Machine-learning estimates, not calculations

Crystal & Functional & Remark & Work of separation [J/m²] \\
\hline
Fm-3m ZrC(100) on I4/mmm Bi2O2Te(103) & ML-predicted r2SCAN+rVV10 & this method failed a lab check: work of separation & 1.32 \\
film of YCu5 (10-10) (P6/mmm) on HoS (100) (Fm-3m) & ML-predicted r2SCAN+rVV10 & - & 1.77 \\
film of Cu (111) (Fm-3m) on GdTaO4 (010) (P2/c) & ML-predicted r2SCAN+rVV10 & this method failed a lab check: work of separation & 0.79 \\
Ca (001) coating on orthorhombic perovskite-structured NaTaO3 (001) & ML-predicted r2SCAN+rVV10 & this method failed a lab check: a work of adhesion's change between two substrates & 1.43 \\
P-62m Pd2Ge(11-21) on Pnma Mg2SiO4(100) & ML-predicted r2SCAN+rVV10 & this method failed a lab check: work of separation & 1.04 \\
film of LaH2 (111) (Fm-3m) on Na2Se (111) (Fm-3m) & ML-predicted r2SCAN+rVV10 & this method failed a lab check: work of separation & 0.37 \\
film of BaMg2Bi2 (10-11) (P-3m1) on KAs (001) (P2_12_12_1) & ML-predicted r2SCAN+rVV10 & - & 0.39 \\
Pbcn Mo2C(010) on Pnnm CuSe2(001) & ML-predicted r2SCAN+rVV10 & - & 2.89 \\
P6/mmm ScB2(0001) on I4/mcm CoSn2(101) & ML-predicted r2SCAN+rVV10 & - & 2.71 \\
P6/mmm SrAg5(0001) on Cmcm LaRh(001) & ML-predicted r2SCAN+rVV10 & - & 1.86 \\
film of ZrC (100) (Fm-3m) on MnSb (10-10) (P6_3/mmc) & ML-predicted r2SCAN+rVV10 & - & 1.59 \\
film of Er (0001) (P6_3/mmc) on Al (110) (Fm-3m) & ML-predicted r2SCAN+rVV10 & - & 2.67 \\
film of ZrTe2 (0001) (P-3m1) on Mg2NF (001) (I4_1/amd) & ML-predicted r2SCAN+rVV10 & this method failed a lab check: work of separation & 0.42 \\
Au (111) coating on shcherbinaite-structured V2O5 (001) & ML-predicted r2SCAN+rVV10 & this method failed a lab check: a work of adhesion's change between two substrates & 0.51 \\
film of TiSe (10-10) (P6_3/mmc) on NbIr (101) (P4/mmm) & ML-predicted r2SCAN+rVV10 & - & 2.39 \\
Cd (0001) coating on MnP-structured NiSi (210) & ML-predicted r2SCAN+rVV10 & this method has passed no lab check, and failed one on pairs that react & 1.83 \\
film of MoO2 (001) (P4_2/mnm) on ZrC (100) (Fm-3m) & ML-predicted r2SCAN+rVV10 & - & 2.45 \\
Fm-3m RbF(100) on F-43m AlAs(100) & ML-predicted r2SCAN+rVV10 & - & 0.89 \\
P63mc Ru7B3(0001) on R-3 SbI3(0001) & ML-predicted r2SCAN+rVV10 & this method failed a lab check: work of separation & 1.49 \\
film of RbCl (100) (Fm-3m) on HgF2 (111) (Fm-3m) & ML-predicted r2SCAN+rVV10 & - & 0.46 \\
film of In (110) (I4/mmm) on AgGaS2 (110) (I-42d) & ML-predicted r2SCAN+rVV10 & this method failed a lab check: work of separation & 0.68 \\
film of PtIn2 (111) (Fm-3m) on Co2MnGa (100) (Fm-3m) & ML-predicted r2SCAN+rVV10 & - & 2.62 \\
film of AlInP2 (100) (P-4m2) [zincblende (110)] on SnTe (110) (Fm-3m) & ML-predicted r2SCAN+rVV10 & - & 0.48 \\
film of NbAu2 (11-20) (P6/mmm) on AlInP2 (100) (P-4m2) [zincblende (110)] & ML-predicted r2SCAN+rVV10 & this method failed a lab check: work of separation & 2.21 \\
Pm-3n V3Sb(100) on Fmmm Cs2P3(001) & ML-predicted r2SCAN+rVV10 & this method failed a lab check: work of separation & 0.99 \\
film of HfIr3 (111) (Pm-3m) on MgPdF6 (01-12) (R-3) & ML-predicted r2SCAN+rVV10 & this method failed a lab check: work of separation & 2.97 \\
film of Ag (100) (Fm-3m) on MgGeP2 (101) (I-42d) & ML-predicted r2SCAN+rVV10 & this method failed a lab check: work of separation & 1.28 \\
film of CoGa (110) (Pm-3m) on Th (111) (Fm-3m) & ML-predicted r2SCAN+rVV10 & - & 3.05 \\
film of Y3Ge5 (001) (Fdd2) on TaB2 (0001) (P6/mmm) & ML-predicted r2SCAN+rVV10 & - & 3.49 \\
Fm-3m SrO(100) on P-31m SrSb2O6(10-12) & ML-predicted r2SCAN+rVV10 & - & 1.15 \\
film of C (0001) (P6_3/mmc) on Bi (01-12) (R-3m) & ML-predicted r2SCAN+rVV10 & - & 0.26 \\
film of ZnO (0001)B (P6_3mc) on GaN (0001)A (P6_3mc) & ML-predicted r2SCAN+rVV10 & - & 4.34 \\